These calculated values have been blurred a little, so none is exact.

Evaluating the electron barrier from the first layer into the second for the Zn0.75Cd0.25S0.8125Te0.1875–Al0.875Ga0.125As0.9375Sb0.0625 heterointerface, coherently strained to (110)-oriented GaAs (remark: this method failed a lab check: barrier for electrons) with approximate HSE06 with spin–orbit coupling gives about 0.16 eV.
In this work, the lowest energy found relative to the nearest pair (charge -4, 4.36 Å apart) for C on O's site next to Ca on Hf's site in monoclinic HfO2 (P21/c) at the approximate r²SCAN level is about -0.9 eV.
Turning to Zr5Te4 (100) [I4/m]/MgSe2 (110) [Pa-3] (remark: this method failed a lab check: a barrier's change between two metals on one substrate), the approximate r²SCAN+rVV10 with HSE06 band edges electron barrier amounts to 2.11 eV.
According to approximate r²SCAN+rVV10 with HSE06 band edges, the valence offset (film less substrate) for I-42d CuBS2(110) on Pnnm RuAs2(010) equals about -0.4 eV.
Density functional theory with approximate PBE0 puts the metastable transition level above valence band (0/-1) for hydrogen in an interstitial position in hexagonal boron nitride at about 3.6 eV.
The approximate r²SCAN+rVV10 with HSE06 band edges number for the valence offset (film less substrate) of La3TaO7 (001) [Cmcm]/GdGaO3 (001) [Pnma] (remark: 4f levels left out) is about 0.46 eV.
